Estimates from a network trained on simulations for possibly hypothetical materials (not calculations).

Crystal & Space group & Theory & Debye temperature [K] \\
\hline
BaCe3Y3V2 & R-3 & ML-DFT-r2SCAN & 177 \\
EuRuIrB2 & I-4m2 & ML-DFT-r2SCAN & 348 \\
Zr5Ru6Zn & Immm & ML-DFT-r2SCAN & 389 \\
CaSiPt2Zn2 & P-3m1 & ML-DFT-r2SCAN & 235 \\
ScTiZn6 & P4/mmm & ML-DFT-r2SCAN & 337 \\
Cu$_4$La$_3$Si$_2$ & C2/m & ML-DFT-r2SCAN & 280 \\
C$_{19}$H$_{16}$N$_2$ & P$\bar{1}$ & ML-DFT-r2SCAN & 297 \\
ZnPd$_2$Ca & P6$_3$/mmc & ML-DFT-r2SCAN & 270 \\
Ni$_2$YSb$_2$O$_4$Se$_2$ & I4/mmm & ML-r²SCAN+rVV10 & 367 \\
Nb2O5 & Pbam & ML-DFT-r2SCAN & 415 \\
Al$_2$Sc$_2$Pd$_2$TiMg & P$\bar{4}$m2 & ML-DFT-r2SCAN & 399 \\
lanthanum scandium borate (LaSc$_3$(BO$_3$)$_4$) & C2/c & ML-DFT-r2SCAN & 545 \\
europium orthotantalate & I41/a, No. 88 & ML-DFT-r2SCAN & 363 \\
NdIr7Ge2 & P3 & ML-DFT-r2SCAN & 308 \\
C$_{12}$H$_{14}$N$_2$O$_3$S & P$\bar{1}$ & ML-r²SCAN+rVV10 & 315 \\
Ra3Zr2O7 & I4/mmm & ML-DFT-r2SCAN & 378 \\
ZnHg$_2$CaSe$_4$ & I$\bar{4}$ & ML-r²SCAN+rVV10 & 139 \\
Ga$_5$In$_3$Sc$_5$Y$_2$ & P4/nmm & ML-DFT-r2SCAN & 342 \\
In$_2$PtLa$_8$ & C2/m & ML-DFT-r2SCAN & 150 \\
Ca2Y2NiTe2O12 & R-3 & ML-r²SCAN+U & 487 \\
Rh$_3$NiMg$_2$Ge$_4$ & P$\bar{4}$m2 & ML-DFT-r2SCAN & 263 \\
Al$_7$MgCa$_2$ & P$\bar{4}$m2 & ML-DFT-r2SCAN & 457 \\
Zn$_5$Ge$_4$Ag & I4/mmm & ML-DFT-r2SCAN & 192 \\
Na$_2$FeLa$_8$ & C2/m & ML-DFT-r2SCAN & 140 \\